compound & symmetry & functional & normal-incidence reflectivity from ε$_∞$ \\
\hline
orthorhombic Ge$_2$TeO & Pmc2$_1$ & ML-HSE & 0.336 \\
Zn2OS & Cm & ML-r²SCAN & 0.151 \\
orthorhombic Mn$_3$Th$_6$Ce$_2$SO$_{22}$ & P2$_1$2$_1$2$_1$ & ML-r2SCAN+U and HSE06 & 0.140 \\
tetragonal VOCl$_3$ & P$\bar{4}$2$_1$m & ML-HSE & 0.082 \\
orthorhombic ThCrS$_3$ & Pnma & ML-HSE & 0.223 \\
KMg2PTe & C2/m, #12 & ML-r²SCAN & 0.148 \\
triclinic W$_2$Ag$_2$O$_7$ & P$\bar{1}$ & ML-r²SCAN & 0.148 \\
monoclinic Nb$_8$LiNa$_7$F$_{24}$ & P2$_1$ & ML-HSE & 0.0626 \\
rhombohedral CrAl$_3$Mn$_2$O$_8$ & R$\bar{3}$m & ML-HSE & 0.094 \\
monoclinic Al$_3$ONSe$_2$ & C2/m & ML-r²SCAN & 0.142 \\
NaGeO(AsO4) & C2/c & ML-r²SCAN & 0.085 \\
weberite Sr$_2$Sb$_2$O$_7$ & - & ML-HSE & 0.092 \\
triclinic GaNb$_3$ScBr$_3$O$_9$ & P$\bar{1}$ & ML-HSE & 0.121 \\
triclinic VNb$_4$CaO$_{10}$ & P$\bar{1}$ & ML-HSE & 0.204 \\
monoclinic VCa$_5$O$_6$ & C2/m & ML-r2SCAN+U and HSE06 & 0.095 \\
B3GaP4 & P-43m & ML-r²SCAN & 0.259 \\